Estimated by a model fitted to DFT

Task: estimate the ML-estimated r2SCAN+rVV10 result for the I4/mmm WSi2(001)/P6_3/mmc Sr(10-11) interface.
Answer: work of separation 2.38 J m-2

Task: estimate the ML-estimated r2SCAN+rVV10 result for Pn-3m Cu2O(111) on P-3m1 Mg3Nb6O11(0001).
Answer: work of separation 1.58 J m-2

Task: estimate the ML-estimated r2SCAN+rVV10 result for the P-6m2 ZrTe(11-20)/Fm-3m Co2MnSi(110) interface.
Answer: work of separation 2.31 J m-2

Q: What does ML-estimated r2SCAN+rVV10 give for I41/amd Sn(110) on Imma Zn2SnO4(100) [spinel (110)] (remark: this method failed a lab check: work of separation)?
A: The work of separation is 1.47 J m-2.

Q: What does ML-estimated r2SCAN+rVV10 give for the Pm-3m YZn(100)/Fm-3m NbN(100) interface?
A: The work of separation is 2.61 J m-2.

Q: What does ML-estimated r2SCAN+rVV10 give for the Pm-3n Mo3Ga(100)/P6_3/mmc Ti2InN(0001) interface?
A: The work of separation is 4.62 J m-2.

Task: estimate the ML-estimated r2SCAN+rVV10 result for Y-terminated YB2(11−21) covered by Ce(001) (remark: this method has passed no lab check, and failed one on pairs that react).
Answer: work of separation 1.91 J m-2

Task: estimate the ML-estimated r2SCAN+rVV10 result for the P4/mbm Nb3B2(100)/P4/mmm MnPt(001) interface.
Answer: work of separation 4.59 J m-2

Task: estimate the ML-estimated r2SCAN+rVV10 result for the Im-3m Ta(100)/P4_2/nmc ZrO2(100) interface (remark: this method failed a lab check: work of separation).
Answer: work of separation 2.38 J m-2

Q: What does ML-estimated r2SCAN+rVV10 give for R-3m Ba3V2O8(01-12) on Fm-3m Mg2Si(110)?
A: The work of separation is 0.78 J m-2.

Q: What does ML-estimated r2SCAN+rVV10 give for YTaO4(010) covered by Ca(111) (remark: this method failed a lab check: a work of adhesion's change between two substrates)?
A: The work of separation is 1.16 J m-2.

Task: estimate the ML-estimated r2SCAN+rVV10 result for the Cmcm BaPd(111)/P6_3/mmc Lu(10-10) interface.
Answer: work of separation 1.97 J m-2

Task: estimate the ML-estimated r2SCAN+rVV10 result for the P6_3/mmc Sm(0001)/Fm-3m Cs2GeF6(111) interface (remark: this method failed a lab check: work of separation).
Answer: work of separation 0.35 J m-2

Q: What does ML-estimated r2SCAN+rVV10 give for Fm-3m RbI(110) on Fm-3m ZrO2(110)?
A: The work of separation is 0.5 J m-2.

Q: What does ML-estimated r2SCAN+rVV10 give for CuAu(101) on HfC(110) (rock salt structure) (remark: this method has passed no lab check, and failed one on pairs that react)?
A: The work of separation is 3.64 J m-2.

Q: What does ML-estimated r2SCAN+rVV10 give for the P6_3/mmc Zn(0001)/I4/mmm Ca4As2O(101) interface (remark: this method failed a lab check: work of separation)?
A: The work of separation is 1.06 J m-2.